Neural-network predictions for known or invented materials (not calculations).

1. Cs2TaCl6 [Fm-3m]: ML-r²SCAN+rVV10 estimated band-gap energy 0.3 eV
2. Sb3Se4 [R-3]: ML-DFT-r2SCAN estimated band-gap energy 0.0 eV
3. Sr6YAl2Ga6Pd9 [I-4m2]: ML-DFT-r2SCAN plasma energy 3.3 eV
4. amorphous iron-niobium-tungsten (59 at.% Fe, 24 at.% Nb and 17 at.% W): ML-DFT-r2SCAN (remark: a learned potential made the glass; the modulus is about 15% above a fully relaxed glass's) Young modulus 147 GPa
5. Li6Pd5As [P2/m], neutral V_{Pd} center, Pd-rich: ML-DFT-r2SCAN ΔE_f 1.0 eV
6. Mg3Zn3Hg2Se8 [I-43m]: ML-QSGW estimated band-gap energy 2.9 eV
7. Zn3(PO4)2 [R3m]: ML-r²SCAN and HSE06 ε(0) 8
8. TlTaOBr4 [R3c]: ML-r²SCAN+rVV10 effective mass of electrons 1.3 m_0
9. CaV2Ge4P2Ir2 [C2/c], interstitial Ge (Ge_{i}) diffusion, path: the easiest: ML-HSE06 on a learned potential's paths migration energy 0.5 eV
10. Sc2S3 [C2/m], As_{S} center: ML-DFT-HSE06 (remark: further charges may be stable) trap level E_t − E_v (0/+) 0.6 eV
11. SnHfTaO6 [Cmcm]: ML-r²SCAN+U effective mass of electrons 1.6 m_0
12. (010)-oriented CsKTe5 surface [Cmcm]: ML-r²SCAN+rVV10 surface energy per unit area 0.2 J m⁻²